These calculated values have been blurred a little, so none is exact

According to approximate DFT-HSE06, Te on As's site next to interstitial H in zinc-blende GaAs (space group F-43m) has an association energy (Te<sub>As</sub><sup>+</sup> + H<sub>i</sub><sup>+</sup> → (Te<sub>As</sub>–H<sub>i</sub>)<sup>2+</sup>, positive if bound) of 0.25 eV. At the approximate DFT-HSE06 level, the (P<sub>Si</sub>–C<sub>Si</sub>) defect complex in Si shows an association energy (C<sub>Si</sub><sup>0</sup> + P<sub>Si</sub><sup>+</sup> + 2 e⁻ → (C<sub>Si</sub>–P<sub>Si</sub>)<sup>-</sup>, positive if bound) of 0.37 eV. According to approximate DFT-HSE06, a vacancy of Ti next to interstitial H in anatase TiO2 (space group I41/amd) has an association energy (V<sub>Ti</sub><sup>4-</sup> + H<sub>i</sub><sup>+</sup> → (V<sub>Ti</sub>–H<sub>i</sub>)<sup>3-</sup>, positive if bound) of 1 eV. At the approximate DFT-HSE06 level, Bi on Ge's site next to S on Ge's site in diamond-cubic Ge (space group Fd-3m) shows an association energy (Fermi level at the conduction band minimum, positive if bound) of 1.42 eV. At the approximate DFT-HSE06 level, the (H<sub>i</sub>–N<sub>O</sub>) defect complex in hexagonal La<sub>2</sub>O<sub>3</sub> (remark: the host may rearrange around N_O–H_i(+6); N_O–H_i(+6) may not be converged; the host may rearrange around N_O(+5); N_O(+5) may not be converged) shows an association energy (N<sub>O</sub><sup>5+</sup> + H<sub>i</sub><sup>+</sup> → (N<sub>O</sub>–H<sub>i</sub>)<sup>6+</sup>, positive if bound) of -0.29 eV. At the approximate DFT-HSE06 level, the (Ga<sub>Al</sub>–B<sub>Al</sub>) defect complex in AlN shows an association energy (neutral defects, positive if bound) of 0.29 eV. At the approximate DFT-HSE06 level, the (V<sub>O</sub>–La<sub>Zr</sub>) defect complex in monoclinic ZrO<sub>2</sub> shows an association energy (neutral defects, positive if bound) of 4.31 eV. According to approximate DFT-HSE06, Be on In's site next to Si on In's site in zinc-blende InP (space group F-43m) has an association energy (Fermi level at the valence band maximum, positive if bound) of 0.2 eV.